Machine-learning estimates, not calculations

1. monoclinic zirconium dioxide, substitutional Si impurity at the Zr site neighboring a substitutional Ba impurity at the Zr site: surrogate hybrid DFT (HSE06) binding energy Eb (positive means attraction) for (Ba_{Zr}-Si_{Zr})• from Ba_{Zr}× + Si_{Zr}• 1.65 eV
2. monoclinic HfO2 (space group P21/c), Si on Hf's site next to interstitial Ni: surrogate hybrid DFT (HSE06) binding energy Eb (positive means attraction) for neutral defects 1.39 eV
3. bixbyite indium(III) oxide (space group Ia-3), Ni interstitial defect neighboring a substitutional Te impurity at the O site: ML-predicted hybrid DFT (HSE06) binding energy Eb (positive means attraction) for neutral defects 0.42 eV
4. wurtzite GaN (space group P63mc), B on Ga's site next to Cl on N's site: ML-hybrid DFT (HSE06) binding energy Eb (positive means attraction) for (B_{Ga}-Cl_{N})•• from B_{Ga}× + Cl_{N}•• 1.06 eV
5. HZO (HfZrO4) (space group Pc), substitutional Y impurity at the Zr site neighboring a substitutional Sc impurity at the Hf site, ordered alloy: estimated hybrid DFT (HSE06) binding energy Eb (positive means attraction) for neutral defects 0.87 eV
6. 4H-silicon carbide, Cl interstitial defect neighboring a substitutional Ga impurity at the Si site: ML-predicted hybrid DFT (HSE06) binding energy Eb (positive means attraction) for EF at the VBM 0.61 eV
7. alpha-quartz SiO2 (space group P3221), Be on Si's site next to a vacancy of O: surrogate hybrid DFT (HSE06) binding energy Eb (positive means attraction) for EF at midgap 2.63 eV
8. silicon-I, F interstitial defect neighboring a Cr interstitial defect: estimated hybrid DFT (HSE06) binding energy Eb (positive means attraction) for (Cr_{i}-F_{i})× from Cr_{i}• + F_{i}′ 1.06 eV
9. Si2N2O (space group Cmc21), Na on Si's site next to a vacancy of Si: ML-predicted hybrid DFT (HSE06) binding energy Eb (positive means attraction) for EF at the VBM 2.71 eV
10. α-aluminum oxide, substitutional N impurity at the O site neighboring a substitutional Cu impurity at the Al site: ML-estimated hybrid DFT (HSE06) binding energy Eb (positive means attraction) for neutral defects 1.31 eV
11. zircon-type ZrSiO4, Fe interstitial defect neighboring a Si vacancy defect: ML-estimated hybrid DFT (HSE06) binding energy Eb (positive means attraction) for neutral defects 6.65 eV
12. argutite (germania), substitutional Sn impurity at the Ge site neighboring antisite O on the Ge sublattice: ML-estimated hybrid DFT (HSE06) binding energy Eb (positive means attraction) for (O_{Ge}-Sn_{Ge})•• from O_{Ge}•• + Sn_{Ge}× 0.32 eV
13. beta-gallium(III) oxide (space group C2/m), substitutional Nb impurity at the Ga site neighboring a substitutional In impurity at the Ga site: ML-estimated hybrid DFT (HSE06) binding energy Eb (positive means attraction) for (In_{Ga}-Nb_{Ga})• from In_{Ga}× + Nb_{Ga}• 0.03 eV
14. zincite (zinc oxide), O vacancy defect neighboring a substitutional Mo impurity at the Zn site: ML-predicted hybrid DFT (HSE06) binding energy Eb (positive means attraction) for (Mo_{Zn}-Vac_{O})••••• from Mo_{Zn}••• + Vac_{O}•• -2.36 eV
15. rhombohedral perovskite LAO, substitutional Li impurity at the Al site neighboring a substitutional Li impurity at the Al site: ML-predicted hybrid DFT (HSE06) binding energy Eb (positive means attraction) for (Li_{Al}-Li_{Al})′′′′ from Li_{Al}′′ + Li_{Al}′′ -0.69 eV
16. zinc-blende cadmium telluride, Ni interstitial defect neighboring a substitutional Al impurity at the Cd site: estimated hybrid DFT (HSE06) binding energy Eb (positive means attraction) for EF at the CBM 0.11 eV
17. zinc-blende gallium arsenide, Cr interstitial defect neighboring a substitutional O impurity at the As site: surrogate hybrid DFT (HSE06) binding energy Eb (positive means attraction) for EF at midgap 0.59 eV
18. HfSiO4 (space group I41/amd), Nb on Si's site next to interstitial Cl: ML-predicted hybrid DFT (HSE06) binding energy Eb (positive means attraction) for EF at midgap 1.24 eV
19. diamond-cubic Ge (space group Fd-3m), C on Ge's site next to Te on Ge's site: estimated hybrid DFT (HSE06) binding energy Eb (positive means attraction) for (C_{Ge}-Te_{Ge})•• from C_{Ge}× + Te_{Ge}•• -0.21 eV
20. wurtzite beryllium oxide, F interstitial defect neighboring a substitutional As impurity at the O site: estimated hybrid DFT (HSE06) binding energy Eb (positive means attraction) for (As_{O}-F_{i})× from As_{O}• + F_{i}′ 2.69 eV
21. zinc-blende SiGe, Co interstitial defect neighboring a substitutional Sb impurity at the Si site, ordered alloy: ML-predicted hybrid DFT (HSE06) binding energy Eb (positive means attraction) for neutral defects 0.19 eV
22. 2H-tungsten diselenide, H interstitial defect neighboring a substitutional Sn impurity at the W site: surrogate hybrid DFT (HSE06) binding energy Eb (positive means attraction) for EF at the CBM 0.85 eV